Surrogate-model predictions

## diamond cubic Si, nearest-neighbor pair of Sb substituting for Si and Ag replacing a Si atom
ML-HSE06 results
remark: shallow levels aren't counted
transition level below conduction band (+1/0): 0.79 eV

## monoclinic HfO2 (space group P21/c), interstitial Fe immediately neighbouring a single Lu atom replacing Hf
surrogate HSE06 results
association energy for Lu_Hf(-1) + Fe_i(0) → Lu_Hf–Fe_i(-1): 0.16 eV

## 4H-SiC (space group P63mc), Ti on Si's site next to interstitial Mn
surrogate HSE06 results
pair binding energy (Ti_Si(0) + Mn_i(0) → Ti_Si–Mn_i(0)): 0.87 eV